Learned estimates of DFT results for known or invented materials (not simulated directly):

With ML-r²SCAN, we obtain for tetragonal intermetallic Mg₃Fe (I4/mmm, tetragonal) an interband ε2 (5 eV) of 2.65.
With ML-r²SCAN, we obtain for tetragonal intermetallic Mg₂PtIr₃Mo₄ (P4̄m2, tetragonal) an interband ε2 (5 eV) of 11.0.